We used a machine-learned model to estimate what the named method would give for every value below; these are not calculations or measurements. Some random noise has been added.

At the surrogate HSE06 level, the sequential binding energy (energy with which the preformed neutral cluster holds one further neutral interstitial) for an interstitial Ru atom trapped by the SnV cluster in germanium is 3.22 eV.
If surrogate r2SCAN+rVV10 is used for the interface between Sb(0001) and B-type pentoxide-type Ta2O5(100) containing S at an areal density of 10.3 nm^-2 (remark: this method failed a lab check: a work of adhesion's change between two substrates), the resulting relaxed work of adhesion is 0.6 J/m2.
With exchange and correlation described by surrogate HSE06, the pair dissociation energy (energy needed to split the neutral pair into isolated neutral defects) for SiGe, ordered as zinc blende (the real alloy is random) with O at a site normally held by Si sitting right next to a single F interstitial is 2.1 eV.
For Sc substituting for Zn adjacent to interstitial C in ZnS (F-43m), the surrogate HSE06 defect-pair binding energy (all species neutral, positive for attraction) is 2.8 eV.
Result for Rh(111) bonded to β-gallia-type Ga2O3(100) with Si at 10.4 atoms per nm² in between (remark: this method failed a lab check: a work of adhesion's change between two substrates), surrogate r2SCAN+rVV10 level, relaxed work of separation (cost per unit area of detaching the film, with the impurity on the more favourable face): 0.3 J/m2.
